Surrogate-model predictions

With ML-predicted HSE06, we obtain for the La_Hf-P_O complex in monoclinic HfO2 (P21/c) a pair binding energy at total charge +2 of 1.3 eV.